A fitted model's guesses for real and hypothetical materials (not first-principles results):

1. Sr$_2$FeIr$_3$As$_4$ (P$\bar{4}$m2): ML-r²SCAN estimated band gap 0.00 eV
2. Mg$_2$Ir$_{12}$As$_7$ (P$\bar{6}$): ML-r²SCAN estimated band gap 0.00 eV
3. Ta$_2$Fe$_3$Zn (P6$_3$/mmc): ML-r²SCAN estimated band gap 0.00 eV
4. Sr$_3$SnTe$_4$ (Cmcm): ML-r2SCAN+rVV10 estimated band gap 0.90 eV
5. FrRbSb$_3$ (Fmmm): ML-r2SCAN+rVV10 estimated band gap 0.33 eV
6. Hf$_4$Ga$_3$Ag$_4$BiS$_{16}$ (Cm): ML-r²SCAN estimated band gap 1.18 eV
7. ZnOs$_3$Ga$_2$ (P4/mmm): ML-r²SCAN estimated band gap 0.00 eV
8. Ba$_5$Pd$_4$S (P4$_2$/mmc): ML-r²SCAN estimated band gap 0.00 eV
9. TlSnGeTe3 (Immm): ML-r²SCAN estimated band gap 0.00 eV
10. Zn3CuNi16Pt2Au4 (Immm): ML-r²SCAN estimated band gap 0.00 eV
11. HfZrPt$_2$O$_8$ (P1): ML-r²SCAN estimated band gap 1.42 eV
12. Sc6Ta2VCr3C12 (C2/m): ML-r²SCAN estimated band gap 0.00 eV
13. SbO(AsO4) (I222): ML-r2SCAN+D4 estimated band gap 2.71 eV
14. Zr$_2$RhSi (P4/mmm): ML-r²SCAN estimated band gap 0.00 eV
15. Tl$_2$Sc$_2$Ga$_2$Te$_9$ (P$\bar{4}$): ML-r²SCAN estimated band gap 0.85 eV
16. In5As3P2 (Cmc21): ML-r²SCAN estimated band gap 0.52 eV